Surrogate-model predictions

compound	method	remark	ideal work of separation [J m-2]
tetragonal Ta2Ni (110) covered by orthorhombic TaB (111)	ML-r2SCAN+rVV10	-	5.48
orthorhombic Ag2SeO4 (011) covered by orthorhombic SrSnO3 (001)	ML-r2SCAN+rVV10	-	1.34
cubic YPd3 (110) covered by cubic Rh (111)	ML-r2SCAN+rVV10	-	3.55
tetragonal MgF2 (110) covered by hexagonal PtSn (10-11)	ML-r2SCAN+rVV10	this method failed a lab check: work of separation	0.66
cubic NbRh3 (100) covered by tetragonal Ti5Se4 (110)	ML-r2SCAN+rVV10	-	2.44
cubic Au (111) covered by cubic Nb (110)	ML-r2SCAN+rVV10	-	3.78
trigonal La2O3 (01-11) covered by tetragonal NbRu (101)	ML-r2SCAN+rVV10	this method failed a lab check: work of separation	1.85
cubic Ge (110) covered by hexagonal Cr2AlC (10-10)	ML-r2SCAN+rVV10	this method failed a lab check: work of separation	1.75
orthorhombic ScAlN2 (010) [wurtzite (10-10)] covered by cubic FeCo (110)	ML-r2SCAN+rVV10	this method failed a lab check: work of separation	2.06
orthorhombic SrGa2Te4 (110) covered by trigonal NiTe2 (0001)	ML-r2SCAN+rVV10	this method failed a lab check: work of separation	0.36
rhombohedral Bi (01-12) covered by cubic YPd3 (111)	ML-r2SCAN+rVV10	-	1.87
hexagonal NiAs (10-10) covered by hexagonal Ti2AlN (0001)	ML-r2SCAN+rVV10	-	3.72